Estimated by a model fitted to DFT

We ran ML-r²SCAN+rVV10 on a film of ZrSiO4 (110) [I41/amd] on ZnCO3 (10-14) [R-3c] and found that its ideal work of separation (W_sep) is 0.4 J/m^2.
When a film of IrGe (011) [Pnma] on SmRh (100) [Pm-3m] is calculated with ML-r²SCAN+rVV10, the ideal work of separation (W_sep) is 3.5 J/m^2.
We ran ML-r²SCAN+rVV10 on a film of Co (0001) [P63/mmc] on BP (111)B [F-43m] (remark: this method failed a lab check: work of separation) and found that its ideal work of separation (W_sep) is 2.8 J/m^2.
When Pm-3m TmTl(110) on P42/mnm GeO2(110) is calculated with ML-r²SCAN+rVV10 (remark: this method failed a lab check: work of separation), the ideal work of separation (W_sep) is 2.3 J/m^2.
When Pmn21 Cu2HgSiSe4(110) on P21/c HfO2(10-1) is calculated with ML-r²SCAN+rVV10, the ideal work of separation (W_sep) is 0.5 J/m^2.
When a film of Nb (110) [Im-3m] on PdSe2 (001) [Pbca] is calculated with ML-r²SCAN+rVV10 (remark: this method failed a lab check: work of separation), the ideal work of separation (W_sep) is 2.9 J/m^2.
We ran ML-r²SCAN+rVV10 on a film of Sb2TeSe2 (0001) [R3m] on La2O3 (0001) [P-3m1] and found that its ideal work of separation (W_sep) is 0.4 J/m^2.
We ran ML-r²SCAN+rVV10 on a film of PbSe (100) [Fm-3m] on KMgF3 (100) [Pm-3m] and found that its ideal work of separation (W_sep) is 0.4 J/m^2.
We ran ML-r²SCAN+rVV10 on a film of CaZn2P2 (0001) [P-3m1] on MgBe2N2 (0001) [P-3m1] and found that its ideal work of separation (W_sep) is 0.6 J/m^2.
We ran ML-r²SCAN+rVV10 on a film of YbPd (111) [Pm-3m] on PbTiO3 (100) [P4mm] (remark: this method failed a lab check: work of separation) and found that its ideal work of separation (W_sep) is 2 J/m^2.
We ran ML-r²SCAN+rVV10 on P63/mmc Cr2AlC(10-10) on Fm-3m Cu(110) and found that its ideal work of separation (W_sep) is 2.3 J/m^2.
We ran ML-r²SCAN+rVV10 on a film of ScPt3 (100) [Pm-3m] on CdSnP2 (100) [I-42d] (remark: this method failed a lab check: work of separation) and found that its ideal work of separation (W_sep) is 2.9 J/m^2.
We ran ML-r²SCAN+rVV10 on a film of Ti2InN (0001) [P63/mmc] on InS (010) [Pnnm] (remark: this method failed a lab check: work of separation) and found that its ideal work of separation (W_sep) is 4 J/m^2.
When a film of Y4C5 (110) [Pbam] on CuBS2 (110) [I-42d] is calculated with ML-r²SCAN+rVV10 (remark: this method failed a lab check: work of separation), the ideal work of separation (W_sep) is 1.6 J/m^2.
When a film of PdTe (10-10) [P63/mmc] on WC (10-10) [P-6m2] is calculated with ML-r²SCAN+rVV10, the ideal work of separation (W_sep) is 1.8 J/m^2.
When a film of ZrS (001) [P4/nmm] on W2C (101) [Pbcn] is calculated with ML-r²SCAN+rVV10, the ideal work of separation (W_sep) is 2.5 J/m^2.
We ran ML-r²SCAN+rVV10 on Pnma PtSi(100) on Pnma MoO3(100) (remark: this method failed a lab check: work of separation) and found that its ideal work of separation (W_sep) is 1.3 J/m^2.
When a film of MgCu2 (100) [Fd-3m] on SrMg (111) [Pm-3m] is calculated with ML-r²SCAN+rVV10, the ideal work of separation (W_sep) is 2 J/m^2.
When a film of CoGe (100) [C2/m] on Cr3C2 (001) [Pnma] is calculated with ML-r²SCAN+rVV10, the ideal work of separation (W_sep) is 3.8 J/m^2.
When P21/c LaTaO4(001) on Pnma CaTiO3(100) is calculated with ML-r²SCAN+rVV10, the ideal work of separation (W_sep) is 1.2 J/m^2.
When a film of MnGa (001) [P4/mmm] on La2O2Se (0001) [P-3m1] is calculated with ML-r²SCAN+rVV10 (remark: this method failed a lab check: work of separation), the ideal work of separation (W_sep) is 1.4 J/m^2.
When Fd-3m C(100) on I4/mmm Cs2HgO2(101) is calculated with ML-r²SCAN+rVV10, the ideal work of separation (W_sep) is 0.6 J/m^2.
We ran ML-r²SCAN+rVV10 on a film of Pd13Te3 (100) [Fd-3m] on AgInO2 (01-12) [R-3m] (remark: this method failed a lab check: work of separation) and found that its ideal work of separation (W_sep) is 1.5 J/m^2.
We ran ML-r²SCAN+rVV10 on the Be (0001)–Sr-terminated SrHfO3 (010) (orthorhombic perovskite structure) interface (remark: this method failed a lab check: a work of adhesion's change between two substrates) and found that its separation work is 1 J/m^2.